Estimates from a network trained on simulations for known or invented materials (not simulated directly):

Formula  Symmetry  Theory  Remark  Result
Ba2RhIrO8  P-1  ML-DFT-r2SCAN  without LO-TO splitting  highest phonon wavenumber at q = 0 (without LO–TO splitting) 779 cm-1
KNbO3/BiGaO3 interface on a (001) BaTi0.75Ge0.25O3 substrate  -  an ML model of a dielectric-dependent hybrid+SOC  this method failed a lab check  VBM of KNbO3 relative to BiGaO3 -0.79 eV